{"compound": "amorphous Si₀.₆₄Ca₀.₃₆O₁.₀₉N₀.₃₆", "method": "ML-r²SCAN+rVV10", "remark": "a learned potential made the glass", "Young's modulus [GPa]": 93}
{"compound": "Ca2Ga2O5", "space_group": "Pnma", "method": "ML-r²SCAN+U", "mh [m₀]": 1.5}
{"compound": "Ag₂S₂SeSn", "space_group": "No. 36", "system": "neutral missing silver atom (v_Ag), Ag-rich", "method": "ML-r2SCAN meta-GGA", "ΔEf [eV]": 0.7}
{"compound": "amorphous SiO₂–La₂O₃ (96.4 mol% SiO₂, 3.6 mol% La₂O₃)", "method": "ML-r2SCAN meta-GGA", "remark": "a learned potential made the glass", "per-atom formation energy [eV atom⁻¹]": -3.0}
{"compound": "Ag2In2Se3S", "space_group": "C2", "method": "ML-r2SCAN meta-GGA", "mean linear CTE at room temperature [10⁻⁶/K]": 5}
{"compound": "ordered NaMg₀.₅Zn₀.₅P", "space_group": "No. 74", "system": "sodium self-interstitial (Naᵢ), under the most favorable growth conditions for the defect", "method": "ML-r²SCAN+rVV10 with HSE06 band edges", "remark": "further charges may be stable", "formation energy for EF in the middle of the band gap [eV]": 1.1}
{"compound": "ordered Ga₀.₇₅Al₀.₂₅Sb", "space_group": "No. 215", "method": "ML-r²SCAN+rVV10", "mean linear CTE at room temperature [10⁻⁶/K]": 6}
{"compound": "Al₁₆Ce₃La₈Lu₆Sm₃", "space_group": "No. 160", "method": "ML-r2SCAN meta-GGA", "shear modulus μ [GPa]": 38}
{"compound": "bilayer of Ta₂AgS₄", "method": "ML-r²SCAN+rVV10", "remark": "this method failed a lab check", "work of separation [J m-2]": 0.40}
{"compound": "AgTaV₂O₈ (silver tantalum vanadium oxide)", "space_group": "No. 164", "method": "ML-r2SCAN meta-GGA", "mh [m₀]": 6}
{"compound": "CaPtV₂O₈ (calcium platinum vanadium oxide)", "space_group": "No. 12", "method": "ML-r2SCAN meta-GGA", "electronic contribution to the dielectric constant": 4.6}
{"compound": "monolayer MoSSe (Se side down) on As(01-12)", "method": "ML-r²SCAN+rVV10 with HSE06 band edges", "remark": "this method failed a lab check", "n-type Schottky barrier [eV]": 0.8}
{"compound": "Cu₂PuCl₈ (copper plutonium chloride)", "space_group": "No. 2", "method": "ML-r²SCAN+rVV10", "estimated electronic band gap [eV]": 0.7}
{"compound": "rutile-type IrO₂(110)/tetragonal SnO₂(110) Schottky contact", "method": "ML-r²SCAN+rVV10 with HSE06 band edges", "remark": "this method failed a lab check", "n-type Schottky barrier [eV]": 0.3}
{"compound": "BaLa2O4", "space_group": "Pnma", "system": "(112) surface, from the bulk band edges", "method": "ML-r2SCAN meta-GGA", "ionization potential [eV]": 4.4}
{"compound": "CdAlAsS", "space_group": "P21", "method": "ML-DD-r²SCANH with spin-orbit coupling", "estimated electronic band gap [eV]": 2.6}
{"compound": "K₂AgBe₂F₇ (potassium silver beryllium fluoride)", "space_group": "No. 113", "method": "ML-r2SCAN meta-GGA", "average electron effective mass [m₀]": 0.7}
{"compound": "Y-Hf-Cr-Ga compound YHfCr₄Ga₂", "space_group": "No. 11", "method": "ML-r2SCAN meta-GGA", "ωp [eV]": 2.0}
{"compound": "CuSTeY", "space_group": "No. 2", "system": "(1 0 0) surface", "method": "ML-r2SCAN meta-GGA", "surface energy γ [J m-2]": 0.4}
{"compound": "AgO₇Se₂Ta", "space_group": "No. 63", "system": "neutral missing silver atom (v_Ag), Ag-rich", "method": "ML-r²SCAN+rVV10", "ΔEf [eV]": 1.0}
{"compound": "ordered Al₀.₈Ga₁.₂Te₀.₄S₀.₆", "space_group": "No. 194", "method": "ML-r2SCAN meta-GGA", "estimated electronic band gap [eV]": 0.2}
{"compound": "L1₂-ordered AgPd₃", "system": "palladium vacancy hopping, path: the easiest", "method": "ML-r²SCAN on a learned potential's paths", "migration barrier [eV]": 1.0}
{"compound": "BaRh₂O₆ (barium rhodium oxide)", "space_group": "No. 162", "system": "neutral missing barium atom (v_Ba), Ba-rich", "method": "ML-r2SCAN meta-GGA", "ΔEf [eV]": 9.0}
{"compound": "amorphous La₂O₃–Ta₂O₅–Nb₂O₅ (54 mol% La₂O₃, 30 mol% Ta₂O₅, 16 mol% Nb₂O₅)", "method": "ML-r2SCAN meta-GGA", "remark": "a learned potential made the glass", "εs": 22}
{"compound": "KTiAgC₃ (potassium titanium silver carbide)", "space_group": "No. 14", "system": "missing silver atom (v_Ag), under the most favorable growth conditions for the defect", "method": "ML-r²SCAN with HSE06 band edges", "remark": "further charges may be stable", "formation energy for EF in the middle of the band gap [eV]": 0.7}
{"compound": "Ba13Ca35Sb3As28P", "space_group": "P21/c", "system": "Ba vacancy", "method": "ML-HSE06 hybrid DFT", "remark": "further charges may be stable", "(0/−1) acceptor level above the valence band [eV]": 0.2}
{"compound": "Nb-Ti-Ga compound Nb₂TiGa", "space_group": "No. 225", "system": "(1 1 0) surface", "method": "ML-r2SCAN meta-GGA", "r2SCAN-calculated carbon adsorption energy ΔE_C [eV]": 0.4}
{"compound": "BeFe2O4", "space_group": "Pnma", "system": "(101) surface", "method": "ML-r2SCAN meta-GGA", "surface energy γ [J m-2]": 1.5}
{"compound": "film of Mo₃Pt on amorphous HfSiO₄, with 7 interfacial O atoms per nm²", "method": "ML-r2SCAN meta-GGA", "remark": "a learned potential made the glass; this method failed a lab check", "Φm,eff [eV]": 5.1}
{"compound": "O₂₀Po₉V", "space_group": "No. 1", "method": "ML-r²SCAN+U and HSE06", "electronic contribution to the dielectric constant": 5.3}
{"compound": "AgMgPO4", "space_group": "P-1", "method": "ML-QSGW", "estimated electronic band gap [eV]": 6.3}
{"compound": "Fm-3m ThP(100) on I-4 ZnIn2Se4(001), fit 2", "method": "ML-r²SCAN+rVV10 with HSE06 band edges", "remark": "this method failed a lab check", "n-type Schottky barrier [eV]": 0.2}